Estimates, from a fitted model

# ML-estimated Knoop hardness [GPa]; ML-estimated melting point [kelvin]; ML-estimated formation enthalpy per atom [eV/atom]; ML-estimated Debye temperature Θ_D [K]; ML-estimated linear thermal expansion coefficient [ppm/K]
InTe4, 0.79, 773, -0.18, 153, 17.8